Machine-learning estimates, not calculations

## HfZrO4 [Pc], interstitial N directly beside the Si-on-Hf substitution, an ordered alloy
ML-estimated HSE06 results
remark: shallow levels aren't counted
+5/+3 charge-state transition energy above the VBM: 1.04 eV

## corundum (Al2O3), 1NN complex of interstitial Mn with substitutional Zn on the Al site
ML-predicted HSE06 results
remark: shallow levels aren't counted
thermodynamic -1/-2 level above the valence band: 7.6 eV

## monoclinic ZrO2, interstitial H beside Cu substituting for Zr
ML-estimated HSE06 results
remark: shallow levels aren't counted
+2/+1 level, VBM-referenced: 0.22 eV

## bulk 2H-WSe2, mobile interstitial S with charge 0
ML-estimated HSE06 results
migration barrier: 1.01 eV

## fluorite CeO2, Nb_Ce-F_i pair
estimated HSE06 results
remark: shallow levels aren't counted
+2/+1 level, VBM-referenced: 0.51 eV

## hafnon, HfSiO4, Ga in place of one O atom next to a Ti_Hf substitution
ML-HSE06 results
remark: shallow levels aren't counted
+2/+1 charge-state transition energy above the VBM: 2.64 eV

## bixbyite In2O3, nearest-neighbor pair of Sr at an In site and substitutional Sn on the In sublattice
estimated HSE06 results
remark: shallow levels aren't counted
energy of the +1/0 transition above the valence band top: 0.37 eV

## WS2 [P63/mmc], Zr(i) [+4], bulk 2H
estimated HSE06 results
diffusion barrier: 1.44 eV

## C [Fd-3m], complex of Cl substituting for C and a Co atom at an interstitial site
ML-HSE06 results
remark: shallow levels aren't counted
0/-1 charge-state transition energy above the VBM: 3.84 eV

## silicon (Si), pair made of a Li interstitial and a vanadium interstitial
surrogate HSE06 results
complex binding energy (positive means attraction) for (Li_i-vanadium_i)^{+} formed from Li_i^{+} + vanadium_i^{0}: 0.4 eV

## monoclinic HfO2, I_O bound to a nearest-neighbour O vacancy, q = +3
estimated HSE06 results
diffusion barrier: 2.71 eV

## monoclinic Ga2O3, Mn interstitial in the first coordination shell of B at a site normally held by Ga
ML-HSE06 results
binding energy of the pair in charge state 0: 0.71 eV

## zinc-blende InP, interstitial Ni [0]
estimated r2SCAN results
diffusion barrier: 0.72 eV

## 4H-SiC, Se in place of one C atom next to interstitial C
ML-HSE06 results
remark: shallow levels aren't counted
transition level above valence band (0/-1): 3.06 eV

## zinc-blende SiGe [F-43m], Sb on Si's site next to interstitial Ge, an ordered alloy
surrogate HSE06 results
remark: shallow levels aren't counted
transition level above valence band (+1/0): 1.02 eV

## bulk hexagonal BN, substitutional indium on the boron sublattice next to interstitial nitrogen
ML-HSE06 results
binding energy when E_F lies at the valence band's top: 0.84 eV